At the ML-r²SCAN with HSE06's shift level, amorphous 44Al2O3–40CaO–16B2O3 (mol%) (remark: a learned potential made the glass; this method failed a lab check) shows a predicted optical band gap (Tauc) of 5.9 eV.
At the ML-r²SCAN with HSE06's shift level, a-Sb18Ge18Te64 (remark: a learned potential made the glass; this method failed a lab check) shows a predicted optical band gap (Tauc) of 0.5 eV.
According to ML-r²SCAN with HSE06's shift, a-In29Se61S10 (remark: a learned potential made the glass; this method failed a lab check) has a predicted optical band gap (Tauc) of 1.4 eV.
At the ML-r²SCAN with HSE06's shift level, a-Sn32Se44Te24 (remark: a learned potential made the glass; this method failed a lab check) shows a predicted optical band gap (Tauc) of 0.7 eV.